Neural-network predictions for known or invented materials

With ML-r²SCAN, we obtain for the (101) face of Cu₂Ru₅Hf (space group I4/mmm) an E_vac − EF of 4.49 eV.
Calculations on the (111) face of AgNi₉Ta₂ (space group P4/mmm) with ML-RPBE yield a *CO adsorption energy ΔE from RPBE of -1.69 eV.
With ML-r²SCAN, we obtain for amorphous Ga64P36 (remark: a learned potential made the glass; the modulus is about 15% above a fully relaxed glass's) a Young's modulus E of 82 GPa.
Calculations on Hf3Sc24NbO48 (space group P-1) with ML-r²SCAN yield a bulk modulus of 185 GPa.
With ML-r2SCAN+rVV10, we obtain for bilayer MnSb2Se4 (remark: this method failed a lab check) an energy per unit area required to separate the layers of 0.307 J/m².
With ML-r2SCAN with HSE06 band edges, we obtain for nitrogen substituting for oxygen in Mo₄La₂O₁₅ (space group P2₁/c) (growth conditions most conducive to defect formation) (remark: further charges may be stable) a defect formation energy with EF halfway between the VBM and CBM of 3.79 eV.
With ML-r²SCAN, we obtain for Au₃Ir₂Ga₆Al₃Sc (space group P3) a predicted energy gap of 0.00 eV.
Calculations on TiLi₁₁P₅ (space group Cm) with ML-r2SCAN+rVV10 yield a formation energy per atom of -0.83 eV/atom.
Calculations on a neutral magnesium vacancy in MgYCeGe₂ (space group P4/mbm) (Mg-rich) with ML-r²SCAN yield a formation energy of 1.45 eV.
With ML-r²SCAN, we obtain for Sr3CaPdO6 (space group R-3c) an electronic contribution to the dielectric constant of 4.51.
Calculations on Rb₁₆PbSe₇S₁₆ (space group C2) with ML-HSEsol yield a predicted energy gap of 2.03 eV.
Calculations on CaYPdGa (space group Amm2) with ML-r²SCAN yield an unscreened plasma frequency of 3.62 eV.
Calculations on the VS₂/single-layer SnS₂ junction with ML-r2SCAN+rVV10 yield an unrelaxed work of separation W_sep of 0.24 J/m².
With ML-r²SCAN, we obtain for amorphous zinc silicon tungsten oxide (Zn₀.₇Si₀.₂₁W₀.₀₉O₁.₃₉) (remark: a learned potential made the glass) an ε(0) of 10.8.
With ML-r²SCAN, we obtain for In2BrCl5 (space group Cm) a predicted energy gap of 3.16 eV.
Calculations on the NaTaO₃/AgSbO₃ heterojunction on a (001) SrHf₀.₅Ge₀.₅O₃ substrate with an ML model of a dielectric-dependent hybrid + spin-orbit coupling (remark: this method failed a lab check) yield a conduction-band edge of AgSbO₃ above that of NaTaO₃ of -2.35 eV.
Calculations on NiAs₂ on Ga₂AsP(001) with ML-r²SCAN yield an interfacial energy σ of 1.05 J/m².
Calculations on the (211) face of AlY₃F₃ (space group Pm3̄m) with an ML model of the study of adsorption in HSE06+D4 (starting from r2SCAN+rVV10's structures) yield an adsorption energy of oxygen from HSE06 with the D4 dispersion correction of -3.06 eV.
With ML-r2SCAN+rVV10, we obtain for La₂Si₂O₇(001) (P2₁/c) on SiGe(110) (F4̄3m) (remark: this method failed a lab check) a work per unit area to separate the interface into two free surfaces of 1.22 J/m².
With ML-r2SCAN+rVV10, we obtain for the (101̄) face of Cd₃Zn₃Al₂Mg₆As₁₀ (space group P2₁/m) an E_vac − E_VBM of 4.45 eV.
With ML-r2SCAN+U, we obtain for Er2FeGeMo3O15 (space group C2/m) a hole effective mass of 21.4 m₀.
Calculations on CaLa2ScTe4 (space group P2/m) with ML-r2SCAN+rVV10 yield a formation energy per atom of -1.70 eV/atom.
Calculations on the (110) face of SnAl₂HgSb₄ (space group I4̄2m) with ML-r²SCAN yield a surface energy per unit area of 0.50 J/m².
Calculations on a LaPb₃(110) (Pm3̄m)/CaO(100) (Fm3̄m) stack with ML-r2SCAN+rVV10 with HSE06 band edges (remark: this method failed a lab check) yield a Schottky barrier height for electrons of 1.63 eV.